| Crystal | Space group | System | Method | Remark | Result |
|---|---|---|---|---|---|
| P-3m1 PtS2(0001) on Fdd2 PdF4(010) | - | - | ML-r²SCAN+rVV10 | - | potential step due to the interface dipole -3.6 eV |
| SbGeS3 | Pnma | - | ML-r²SCAN+rVV10 | - | C33 36 GPa |
| Sc4Zr3NbN8 | R-3m | - | ML-DFT (r2SCAN) | - | energy of formation including the spin-orbit interaction -2.0 eV/atom |
| Al1 Ge2 Os5 Zr2 | P4/mbm, no. 127 | - | ML-DFT (r2SCAN) | - | reflectivity for light of wavelength 650 nm 49 % |
| Cd3CaNiO6 | R-3c | - | ML-PBEsol+U | - | highest infrared-active longitudinal optical mode frequency 598 cm-1 |
| Ba1 I6 Sr2 | C2/m, no. 12 | - | ML-r²SCAN+rVV10 | - | Poisson ratio (ν) 0.32 |
| Si14H10F2N2O2 | P21/c | - | ML-r²SCAN+rVV10 | - | cohesive energy 4.2 eV/atom |
| H1 O5 V1 Zn2 | P-1, no. 2 | - | ML-DFT (r2SCAN) | - | ZPVE 96 meV atom⁻¹ |
| Cs3MnF7 | P4/mbm | - | ML-r²SCAN+U shifted to the HSE06 gap | - | refractive index perpendicular to the c axis at 589 nm 1.6 |
| Cd6 S2 Sb3 Se10 V3 | Cm, no. 8 | - | ML-r²SCAN+rVV10 | - | cohesive energy 3.3 eV/atom |
| ScPtSi | Pnma | - | ML-DFT (r2SCAN) | - | fraction of incident sunlight absorbed by an opaque specimen 49 % |
| P63/mcm Nb5N6(10-10) on I-42m Cu2HgGeS4(001) | - | - | ML-r²SCAN+rVV10 with HSE06 band edges | this method failed a lab check | E_F − E_v at the interface 0.6 eV |
| Bi3 Cl2 K1 O4 | Amm2, no. 38 | - | ML-r²SCAN+SOC | - | conduction-band spin splitting 153 meV |
| F-43m InP (110) covered by Fm-3m SrO (100) | - | - | ML-r²SCAN+rVV10 | - | closest atomic contact across the interface 2.2 Å |
| As2 Rb1 Si10 Ti4 W1 Zr1 | Pmm2, no. 25 | - | ML-DFT (r2SCAN) | - | modulus of elasticity 174 GPa |
| Cu1 La1 Ru2 Ti1 | I-4m2, no. 119 | - | ML-DFT (r2SCAN) | - | C66 41 GPa |
| Co2 Se3 Te1 | Pm, no. 6 | - | ML-r²SCAN+rVV10 | - | elastic anisotropy (universal index) 0.7 |
| Fr1 Rb1 Si1 Te3 | P-1, no. 2 | - | ML-r²SCAN+rVV10 | - | estimated lowest direct energy gap with spin–orbit effects 1.5 eV |
| Cr3 N1 Pd1 | Pm-3m, no. 221 | (111) surface plane | ML-DFT (r2SCAN) | - | mean in-plane tensile surface stress 0.9 N/m |
| Cr4 V1 W3 | P4/mmm, no. 123 | - | ML-DFT (r2SCAN) | - | absorption cross section per unit volume of a small sphere in water from 700 to 1350 nm 3.4 μm²/μm³ |
| Sc2SnC | R3m | - | ML-DFT (r2SCAN) | - | energy of the lowest-lying plasmon 13 eV |
| Fm-3m MgS (100) covered by F-43m LiZnN (110) | - | - | ML-r²SCAN+rVV10 | - | potential step due to the interface dipole -0.6 eV |
| Sr2MgRuO6 | Fm-3m | - | ML-DFT (r2SCAN) | - | Fermi-level spin polarization 98 % |
| B2 Te7 Tl2 | C2/c, no. 15 | - | ML-DFT (r2SCAN) | - | modulus of elasticity 20 GPa |